Machine-learning estimates, not calculations

{"formula": "Im-3m Cr(111) grown on Pm-3m ZrRu(110)", "xc": "ML-predicted r²SCAN+rVV10", "W_sep [J/m2]": 3.61}
{"formula": "Im-3m W(100) grown on R-3m BaTiF6(10-10)", "xc": "ML-predicted r²SCAN+rVV10", "remark": "this method failed a lab check: work of separation", "W_sep [J/m2]": 1.07}
{"formula": "Cmmm Ta5B6(010) grown on P63mc GaN(10-10)", "xc": "ML-predicted r²SCAN+rVV10", "remark": "this method failed a lab check: work of separation", "W_sep [J/m2]": 2.53}
{"formula": "Fm-3m NbN(100) grown on I4/mmm Ca4As2O(001)", "xc": "ML-predicted r²SCAN+rVV10", "remark": "this method failed a lab check: work of separation", "W_sep [J/m2]": 1.09}
{"formula": "P63/mmc AlTi4N3(0001) grown on C2/m GaTe(20-1)", "xc": "ML-predicted r²SCAN+rVV10", "remark": "this method failed a lab check: work of separation", "W_sep [J/m2]": 1.95}
{"formula": "Ni(111) on VC(110) (rock salt structure)", "xc": "ML-predicted r²SCAN+rVV10", "remark": "this method has passed no lab check, and failed one on pairs that react", "W_sep [J/m2]": 4.79}
{"formula": "Pnma HfSi(110) on P-1 HfZrO4(001) [baddeleyite (001)]", "xc": "ML-predicted r²SCAN+rVV10", "remark": "this method failed a lab check: work of separation", "W_sep [J/m2]": 1.63}
{"formula": "Sr2TiO4(001) (K2NiF4 type)–Ca(111) interface", "xc": "ML-predicted r²SCAN+rVV10", "remark": "this method failed a lab check: a work of adhesion's change between two substrates", "W_sep [J/m2]": 0.87}